crystal; space group; theory; largest longitudinal e [C/m²]
LaSiBO5; P31; ML-r2SCAN; 0.43
Al4Ge9SiO26; P1; ML-r2SCAN; 0.29
MgZn2Ga6O12; Pmm2, No. 25; ML-r2SCAN; 0.18
Sr4La2Co2Au2O13; I4mm, No. 107; ML-r2SCAN+U and HSE06; 0.98
C8H20BLiO4; P21212, No. 18; ML-r2SCAN+rVV10 and r2SCAN; 0.06
CaBeSe2; I-42d, No. 122; ML-r2SCAN; 0.65
Sr2RuP4; Fdd2; ML-r2SCAN+rVV10 and r2SCAN; 0.30
LaScO3; P63cm; ML-r2SCAN; 0.55